Machine-learning estimates for real and hypothetical materials (not simulated directly):

ML-HSE06 hybrid DFT run on TeS2O8 (C2/m) finished: electronic permittivity = 3.3
ML-r2SCAN meta-GGA run on CsFe4Se4 (Amm2) finished: electronic permittivity by r2SCAN = 8
ML-r²SCAN and HSE06 run on Sn2BAl3O8 (Pn-3m, No. 224) finished: electronic permittivity = 3.1
ML-r2SCAN meta-GGA run on Ac3Bi2Cl6F9 (Pnma, No. 62) finished: electronic permittivity by r2SCAN = 3.4
ML-r2SCAN meta-GGA run on Ca4Co4SnO12 (P21/m, No. 11) finished: electronic permittivity = 6.1
ML-HSE06 hybrid DFT run on BaVAsO6 (P312, No. 149) finished: electronic permittivity = 4.0
ML-r2SCAN meta-GGA run on Lu6Sc5SiO17N (Cm, No. 8) finished: electronic permittivity by r2SCAN = 4.1
ML-r2SCAN meta-GGA run on CaSn6Os2F6 (P4/nnc, No. 126) finished: electronic permittivity = 7.8
ML-r²SCAN and HSE06 run on TlIrF6 (R-3, No. 148) finished: electronic permittivity = 3.1
ML-r2SCAN meta-GGA run on K6Rb3SrTb3V8O30 (P-1, No. 2) finished: electronic permittivity = 3.1
ML-r2SCAN meta-GGA run on Sr2YTaO6 (C2/m, No. 12) finished: electronic permittivity = 4.1
ML-r2SCAN meta-GGA run on Be2GaGeSiN5 (C222) finished: electronic permittivity by r2SCAN = 4.8
ML-r²SCAN and r²SCAN+rVV10 run on CuInO4 (Imma, No. 74) finished: electronic permittivity = 6.8
ML-HSE06 hybrid DFT run on Ba3Ga3SbSi2O14 (P321) finished: electronic permittivity = 3.1
ML-HSE06 hybrid DFT run on Ba2HfO4 (I4/mmm, No. 139) finished: electronic permittivity = 3.9
ML-HSE06 hybrid DFT run on La2WO6 (Pmn21) finished: electronic permittivity = 4.1